Predictions of a model fitted to DFT for known or invented materials (not first-principles results):

| compound | space group | theory | solar absorptance αs (opaque) [%] |
|---|---|---|---|
| NaPt₉Zn₃ | P4mm, #99 | ML-DFT-r2SCAN | 31.3 |
| SrAg₄Zn₆ | P-6m2, #187 | ML-DFT-r2SCAN | 17.6 |
| La₆Fe₄Sn₈Ir₃Pt₉ | P-4m2, #115 | ML-DFT-r2SCAN | 45.8 |
| InCo₆Sb₄ | P-6m2, #187 | ML-DFT-r2SCAN | 47.0 |